Surrogate-model predictions

When a complex of a germanium atom occupying a silicon site and interstitial cobalt in 4H-SiC is calculated with estimated HSE06, the binding energy (positive if they attract) (Ge_Si(0) + Co_i(0) → Ge_Si–Co_i(0)) is 0.04 eV.